compound  symmetry  method  interband ε2 (3 eV)
Fe2Ni3Ir4  #167  ML-r²SCAN  17.7